Surrogate-model predictions

We ran surrogate r2SCAN+rVV10 on Ti2N(101) (anti-rutile structure) covered by Ir(111) (remark: this method has passed no lab check, and failed one on pairs that react) and found that its W_sep is 4.3 J/m2.
We ran surrogate r2SCAN+rVV10 on Ta2O5(110) (B-type pentoxide structure) covered by Sr(111) (remark: this method failed a lab check: a work of adhesion's change between two substrates) and found that its W_sep is 1.9 J/m2.
We ran surrogate r2SCAN+rVV10 on Mo-ended MoB2(0001) (rhombohedral MoB2 structure) covered by Pb(111) (remark: this method has passed no lab check, and failed one on pairs that react) and found that its W_sep is 2.5 J/m2.
We ran surrogate r2SCAN+rVV10 on rhombohedral RbHoSe2(10-11) with a hexagonal ZnO(10-10) overlayer and found that its W_sep is 0.7 J/m2.
We ran surrogate r2SCAN+rVV10 on cubic Cu3NbS4(100) with a rhombohedral NaYS2(10-14) overlayer and found that its W_sep is 0.9 J/m2.
When tetragonal Ba2CaWO6(112) with a tetragonal ZrH2(112) overlayer is calculated with surrogate r2SCAN+rVV10 (remark: this method failed a lab check: work of separation), the W_sep is 2.1 J/m2.
We ran surrogate r2SCAN+rVV10 on L10 MnPt(110) with a bcc Nb(110) overlayer and found that its W_sep is 4.3 J/m2.
When hexagonal VP(10-10) with a cubic TaC(100) overlayer is calculated with surrogate r2SCAN+rVV10, the W_sep is 1.2 J/m2.
We ran surrogate r2SCAN+rVV10 on hexagonal Pm(0001) with a cubic PtSn2(110) overlayer and found that its W_sep is 2.6 J/m2.
We ran surrogate r2SCAN+rVV10 on cubic PbSe(111) with a hexagonal Ti5Si3(0001) overlayer (remark: this method failed a lab check: work of separation) and found that its W_sep is 2.3 J/m2.
When cubic GaSb(110) with a monoclinic TaSb2(20-1) overlayer is calculated with surrogate r2SCAN+rVV10 (remark: this method failed a lab check: work of separation), the W_sep is 0.7 J/m2.
When cubic Fe4N(111) with a cubic TiIr3(111) overlayer is calculated with surrogate r2SCAN+rVV10, the W_sep is 5.6 J/m2.
We ran surrogate r2SCAN+rVV10 on trigonal MgI2(01-11) with a tetragonal CuAl2(101) overlayer (remark: this method failed a lab check: work of separation) and found that its W_sep is 0.4 J/m2.
When rhombohedral LaAlO3(01-12) with a c-BN(100) overlayer is calculated with surrogate r2SCAN+rVV10, the W_sep is 3 J/m2.
When orthorhombic BiTi8O7(010) with a bcc W(111) overlayer is calculated with surrogate r2SCAN+rVV10, the W_sep is 3.3 J/m2.
We ran surrogate r2SCAN+rVV10 on I4/mmm TaNi2(001) on Pm-3m SrMg(110) and found that its W_sep is 2.8 J/m2.
When Pnma Ca2Si(011) on Cc Cu2GeS3(010) is calculated with surrogate r2SCAN+rVV10, the W_sep is 1.7 J/m2.
When trigonal ZrS2(0001) with a WC-type MoP(10-10) overlayer is calculated with surrogate r2SCAN+rVV10 (remark: this method failed a lab check: work of separation), the W_sep is 0.4 J/m2.
When L-Mg2NF(001) with a rhombohedral Pt3Te4(0001) overlayer is calculated with surrogate r2SCAN+rVV10 (remark: this method failed a lab check: work of separation), the W_sep is 0.5 J/m2.
When trigonal Ti2O(01-11) with a hexagonal Tc(0001) overlayer is calculated with surrogate r2SCAN+rVV10, the W_sep is 4.1 J/m2.
We ran surrogate r2SCAN+rVV10 on tetragonal K2PtCl4(001) with a trigonal CdAs2O6(10-12) overlayer and found that its W_sep is 0.5 J/m2.
We ran surrogate r2SCAN+rVV10 on trigonal MgI2(0001) with an orthorhombic V6Si5(011) overlayer (remark: this method failed a lab check: work of separation) and found that its W_sep is 0.4 J/m2.
We ran surrogate r2SCAN+rVV10 on cubic SrO(100) with a marcasite-type CuSe2(010) overlayer (remark: this method failed a lab check: work of separation) and found that its W_sep is 0.5 J/m2.
We ran surrogate r2SCAN+rVV10 on cubic Xe(110) with a tetragonal AgInS2(101) overlayer and found that its W_sep is 0.2 J/m2.
We ran surrogate r2SCAN+rVV10 on monoclinic As2Se3(010) with a cubic ScNiBi(110) overlayer and found that its W_sep is 1.2 J/m2.
When rhombohedral Sb(0001) with a C15 ZrW2(100) overlayer is calculated with surrogate r2SCAN+rVV10, the W_sep is 2.8 J/m2.
When bcc V(100) with a tetragonal Fe2B(211) overlayer is calculated with surrogate r2SCAN+rVV10, the W_sep is 4.8 J/m2.
When α-AlAsO4(0001) with a rhombohedral B(10-11) overlayer is calculated with surrogate r2SCAN+rVV10, the W_sep is 3 J/m2.
When B2 TiRe(110) with a C15 NdMg2(100) overlayer is calculated with surrogate r2SCAN+rVV10, the W_sep is 2.9 J/m2.
When β-ZrMo2O8(20-1) with a cubic Co2MnSi(111) overlayer is calculated with surrogate r2SCAN+rVV10 (remark: this method failed a lab check: work of separation), the W_sep is 1.9 J/m2.
We ran surrogate r2SCAN+rVV10 on tetragonal PbTiO3(100) with a FeB-type ZrGe(010) overlayer (remark: this method failed a lab check: work of separation) and found that its W_sep is 1.7 J/m2.
When cubic CdS(100) with an orthorhombic CsPbBr3(010) overlayer is calculated with surrogate r2SCAN+rVV10, the W_sep is 0.7 J/m2.